Rough figures, taken from calculations and perturbed at random.

If you need the hole barrier from the first layer into the second for Ga0.375In0.625P/GaAs, strained to GaAs (110), approximate HSE06+SOC gives -0.39 eV.
Approximate HSE06+SOC | Ga0.375Al0.625As/Ga0.0625Al0.9375As, strained to GaAs (001) | hole barrier from the first layer into the second | about 0.16 eV
Using approximate HSE06+SOC, we find that the hole barrier from the first layer into the second for Ga0.6875Al0.3125N/Al0.9375In0.0625N, strained to GaN (0001) (remark: this method failed a lab check: barrier for holes) is about 0.53 eV.
The approximate HSE06+SOC result for the hole barrier from the first layer into the second of Ga0.25In0.75As/In0.125Al0.875As0.5625Sb0.4375, strained to Al0.5Ga0.5Sb (001) is -0.08 eV.
What does approximate HSE06+SOC give for the hole barrier from the first layer into the second of Ge0.4375Si0.5625/Sn0.09375Si0.90625, strained to Si0.75Ge0.25 (110)? 0.03 eV.
At the approximate HSE06+SOC level, the hole barrier from the first layer into the second for In0.125Ga0.875As0.1875P0.8125/Al0.8125In0.1875P, strained to GaP (001) is about 0.74 eV.
Evaluating the hole barrier from the first layer into the second for Cd0.625Zn0.375S/Ga0.5In0.5P, strained to Ge (110) with approximate HSE06+SOC gives -1.0 eV.
Going by approximate HSE06+SOC, the hole barrier from the first layer into the second for Si0.15625Ge0.84375/Si0.9375Ge0.0625 on Si0.90625Sn0.09375(001) should be about 0.66 eV.
At the approximate dielectric-dependent hybrid+SOC level, the hole barrier from the first layer into the second for β-Al0.25In0.25Ga1.5O3/β-Al0.5In0.5GaO3 on β-Al0.5In0.5GaO3(−201) (remark: this method failed a lab check: barrier for holes) is about -0.21 eV.
This section concerns MgTe0.25S0.75/Cd0.9375Hg0.0625S, strained to InP (001), whose hole barrier from the first layer into the second in approximate HSE06+SOC is 0.3 eV.
Entry for GaSb/In0.625Al0.375As0.5Sb0.5 on InAs(001): approximate HSE06+SOC hole barrier from the first layer into the second = about 0.28 eV.
With exchange and correlation described by approximate dielectric-dependent hybrid+SOC, the hole barrier from the first layer into the second for β-Al1.25In0.5Ga0.25O3/β-Ga1.75In0.25O3, strained to β-In0.25Ga1.75O3 (010) (remark: this method failed a lab check: barrier for holes) is about -0.21 eV.
Within the approximate dielectric-dependent hybrid+SOC approximation, the hole barrier from the first layer into the second for KNbO3/BaGe0.5Zr0.5O3, strained to KNbO3 (001) takes the value 0.3 eV.
According to approximate HSE06+SOC, the hole barrier from the first layer into the second for Al0.375Ga0.625P0.8125Sb0.1875/GaAs0.75P0.125Sb0.125 on GaAs(001) equals about -0.42 eV.
